Estimates for ideal, clean interfaces

Crystal	Theory	Remark	Work of separation [J m⁻²]
Pm-3m ScPt3(100) on I4/mmm Ba2SnO4(001)	estimated r²SCAN+rVV10	this method failed a lab check: work of separation	2
perovskite CaSnO3(100)/trigonal Si3N4(10-10)	estimated r²SCAN+rVV10	-	3.8